Machine-learning estimates, not calculations

crystal, functional, remark, W_sep [J m⁻²]
InP (110) (F-43m)/ZnSe (110) (F-43m) stack, ML-estimated r²SCAN+rVV10, -, 1.4
NbAs (001) (I4_1md)/V3Sn (100) (Pm-3n) stack, ML-estimated r²SCAN+rVV10, -, 4.9
Pm-3m BaSnO3(100) on Fd-3m Si(100), ML-estimated r²SCAN+rVV10, -, 2.9
Fm-3m Pt(100) on Fm-3m Al(111), ML-estimated r²SCAN+rVV10, -, 5.3
Rb2O (100) (Fm-3m)/YPO4 (110) (I4_1/amd) stack, ML-estimated r²SCAN+rVV10, -, 0.3
YbHg (111) (Pm-3m)/CdSe (110) (F-43m) stack, ML-estimated r²SCAN+rVV10, this method failed a lab check: work of separation, 1.4
YMg (100) (Pm-3m)/LaAsTe (001) (Pnma) stack, ML-estimated r²SCAN+rVV10, this method failed a lab check: work of separation, 2.2
Yb (110) (Fm-3m)/LaRu2 (100) (Fd-3m) stack, ML-estimated r²SCAN+rVV10, -, 2.4
P21/m ZrTe3(001) on Fdd2 Ba3P4(100), ML-estimated r²SCAN+rVV10, this method failed a lab check: work of separation, 0.7
Cu3Al (100) (Pmmn)/Th (100) (Fm-3m) stack, ML-estimated r²SCAN+rVV10, -, 2.7
ThN (111) (Fm-3m)/LaZn (110) (Pm-3m) stack, ML-estimated r²SCAN+rVV10, -, 2
Si (111) (Fd-3m)/K3P (0001) (P6_3/mmc) stack, ML-estimated r²SCAN+rVV10, -, 0.9
Ag (111) (Fm-3m)/InSe (0001) (P6_3/mmc) stack, ML-estimated r²SCAN+rVV10, this method failed a lab check: work of separation, 0.6
SrHg (110) (Pm-3m)/YSi (001) (Cmcm) stack, ML-estimated r²SCAN+rVV10, -, 1.3
Fm-3m AcH2(110) on Fm-3m PbF2(110), ML-estimated r²SCAN+rVV10, this method failed a lab check: work of separation, 1.5
Pm-3m ThTe(100) on R-3m NaYS2(0001), ML-estimated r²SCAN+rVV10, this method failed a lab check: work of separation, 0.7